Surrogate-model predictions

* h-boron nitride [#194], iron in an interstitial position next to a carbon-for-boron substitution: ML-predicted HSE binding energy (positive if they attract) (Fermi level at the valence band's top) -1.81 eV
* ruthenium metal, chromium–vacancy pair moving on the ruthenium sublattice: surrogate r²SCAN migration barrier 2.16 eV
* 4H-silicon carbide, oxygen in an interstitial position next to a magnesium-for-carbon substitution: ML-predicted HSE (remark: shallow levels aren't counted) transition level above valence band (+3/+2) 0.01 eV
* rutile stannic oxide [#136], calcium-for-tin substitution next to a silver-for-tin substitution: ML-predicted HSE (remark: shallow levels aren't counted) transition level above valence band (-1/-2) 1.56 eV
* cubic calcium fluoride, yttrium-for-calcium substitution next to a germanium-for-calcium substitution: estimated HSE (remark: shallow levels aren't counted) transition level above valence band (+1/-1) 7.22 eV
* nickel, cadmium–vacancy pair moving on the nickel sublattice: ML-estimated r²SCAN migration barrier 1.34 eV
* polar orthorhombic hafnia, tellurium–vacancy pair moving on the oxygen sublattice, q = 0: surrogate r²SCAN migration barrier 3.24 eV
* CuAu-I ordered InGaAs<sub>2</sub>, tantalum-for-gallium substitution next to a beryllium-for-gallium substitution, ordered mixed crystal: estimated HSE binding energy (positive if they attract) (Fermi level at the valence band's top) 0.5 eV